Surrogate-model predictions

[ML-r2SCAN+rVV10] Ia-3 dysprosium oxide (110)/P-43m copper vanadium selenide (110) interface: work of interfacial separation = 0.93 J/m²
[ML-r2SCAN+rVV10] Fm-3m rhodium (110)/P4/mmm TaRu (101) interface: work of interfacial separation = 5.39 J/m²
[ML-r2SCAN+rVV10] I-42m silver zinc tin sulfide (001)/Fm-3m potassium oxide (111) interface: work of interfacial separation = 1.02 J/m²
[ML-r2SCAN+rVV10] beryllium oxide (11−20) (wurtzite type)–nickel (111) interface (remark: this method failed a lab check: a work of adhesion's change between two substrates): work of separation (WoS) = 0.91 J/m²
[ML-r2SCAN+rVV10] I4/mmm Gd2BiO2 (101)/Pnma ZrPtGe (001) interface: work of interfacial separation = 1.69 J/m²
[ML-r2SCAN+rVV10] I-42d zinc tin arsenide (100)/Pbca palladium diselenide (001) interface: work of interfacial separation = 0.58 J/m²
[ML-r2SCAN+rVV10] Fm-3m silver (111)/Fm-3m cesium tellurium chloride (110) interface (remark: this method failed a lab check: work of separation): work of interfacial separation = 0.34 J/m²
[ML-r2SCAN+rVV10] Im-3m tantalum (100)/P3121 tellurium (10-10) interface (remark: this method failed a lab check: work of separation): work of interfacial separation = 3.65 J/m²